formula  symmetry  theory  highest infrared-active longitudinal optical mode frequency [1/cm]
CdAlGeAs3  P-4  ML-r2SCAN and r2SCAN+rVV10  372
RbDyTe₂  R3̄m, rhombohedral  ML-r2SCAN+rVV10 and r2SCAN  161
BaCa5S6  C2/m  ML-r²SCAN  333
CsLaO2  R-3c  ML-r²SCAN  449
Sr₂Ca₆La₃Nb₄AlN₁₆  Pmn2₁, orthorhombic  ML-r²SCAN  864
Ag2Zn3F8  C2/m  ML-r²SCAN  457
YOCl (yttrium oxychloride)  P4/nmm, tetragonal  ML-r2SCAN and r2SCAN+rVV10  612
HgWO₃F₂  P2₁/m, monoclinic  ML-r²SCAN  1031
RbY₂(N₃)₅  P2/c, monoclinic  ML-r²SCAN  2381
AgInSeO  Cc, monoclinic  ML-r2SCAN+rVV10 and r2SCAN  589
Sr₂GeTe₂S₂  Ama2, orthorhombic  ML-r2SCAN and r2SCAN+rVV10  370
Cs₃YBi₂Se₆  C2/m, monoclinic  ML-r²SCAN  199